A fitted model's guesses for real and hypothetical materials (not calculations):

LaY2GaO6(20-1) surface (Cm) was studied in ML-r2SCAN meta-GGA, where its surface energy equals 1.00 J/m².
Within ML-r2SCAN with HSE06 band edges, a substitutional P impurity at the C site (PC) in C5H11NO (Fdd2) (remark: further charges may be stable) is found to have a transition level above valence band (0/-1) of 3.98 eV.